{"formula": "ScGeBO5", "sg": "C2/c", "xc": "ML-DFT (r2SCAN)", "effective mass of holes [mₑ]": 2.50}
{"formula": "non-crystalline Ge22Si12Te32Se34", "xc": "ML-r2SCAN+rVV10", "remark": "a learned potential made the glass", "ΔE_form [eV per atom]": -0.13}